The numbers that follow are not calculations or measurements: all are machine-learned estimates of what the specified method would give. Some random noise has been added.

Going by ML-predicted HSE06, the pair binding energy (energy of the isolated neutral defects minus that of the neutral pair) for an extra Cl atom between lattice sites immediately neighbouring the W-on-Sn substitution in SnO should be 1.5 eV.
Within the ML-predicted HSE06 approximation, the pairwise binding energy for a vacancy left by a missing Si atom immediately neighbouring Se on the N sublattice in Si3N4 (P63/m) (remark: all defects neutral) takes the value about 8.3 eV.
For the complex binding energy (sum of the two neutral formation energies minus that of the neutral pair) for the Hf interstitial and the Co_i defect on neighbouring sites in ZrO2 (P21/c), the ML-predicted HSE06 value is -0.4 eV.
In the ML-predicted HSE06 description of the Zr monovacancy as a nearest neighbour of Pt occupying one Zr site in monoclinic ZrO2 (remark: all defects neutral), the defect-pair binding energy is about 0.9 eV.
Result for a complex of Ba substituting for W and the Br-on-S substitution at nearest-neighbour separation in bulk 2H-WS2, ML-predicted HSE06 level, binding energy (energy released when two neutral defects form a neutral pair): 1.9 eV.
Question: For Cl on the O sublattice immediately neighbouring the Sc_i defect in La2O3 (P-3m1), what is the neutral-pair binding energy (positive when the pair is more stable than its separate neutral parts) in ML-predicted HSE06? Answer: 0.1 eV.
If ML-predicted HSE06 is used for the nearest-neighbour configuration of Sr at a site normally held by Ga and the Cr_i defect in β-Ga2O3, the resulting neutral-pair binding energy is about 4.4 eV.
For MoS2 (P63/mmc) with Ba at a site normally held by Mo sitting right next to the P-on-S substitution, the binding energy (neutral pair relative to its separate neutral parts, positive if bound) at the ML-predicted HSE06 level of theory is about 0.74 eV.
For the product of the Mn_i defect falling into a vacancy on the Cd sublattice in CdTe (remark: all defects neutral), the pairwise binding energy at the ML-predicted HSE06 level of theory is about 3.2 eV.
The ML-predicted HSE06 value of the pair dissociation energy (energy needed to split the neutral pair into isolated neutral defects) for a pair of adjacent defects in SnO2 (P42/mnm) comprising an interstitial Nb atom and the Ta_i defect is about -0.34 eV.
In the case of the nearest-neighbour configuration of a single Cl interstitial and N substituting for O in rutile SnO2, the defect binding energy (pair and separate parts all uncharged, positive means bound) from ML-predicted HSE06 is about 2.33 eV.
With ML-predicted HSE06, the binding energy (drop in energy from two distant neutral defects to one neutral pair) for the Ti-on-Sn substitution and Mg occupying one Sn site on neighbouring sites in SnO2 (P42/mnm) is 0.4 eV.
The predicted defect binding energy (pair and separate parts all uncharged, positive means bound) for hexagonal La2O3 with interstitial C sitting right next to an interstitial Mn atom, using ML-predicted HSE06, is 4.8 eV.
The value we adopt for the ML-predicted HSE06 association energy (energy released on pairing, with all species neutral) of a single Li atom replacing Zr and a vacancy on the Zr sublattice on neighbouring sites in ZrO2 is about -0.2 eV.
